# Neural-network predictions for materials that may not exist

With ML-r2SCAN+rVV10, we obtain for amorphous Si51K29B20 oxide (remark: a learned potential made the glass) a Young's modulus of 33 GPa. Calculations on the interface of Si<sub>0.40625</sub>Ge<sub>0.5</sub>Sn<sub>0.09375</sub> with Si<sub>0.59375</sub>Ge<sub>0.28125</sub>Sn<sub>0.125</sub> (substrate: Si<sub>0.78125</sub>Ge<sub>0.21875</sub>(001)) with ML-HSE06+SOC (remark: this method failed a lab check) yield a hole barrier from the first layer into the second of 0.1 eV.